Within ML-r2SCAN+rVV10, Sr(001) in contact with MoB₂(011̄2) (remark: this method failed a lab check) is found to have a W_sep of 2.18 J m-2.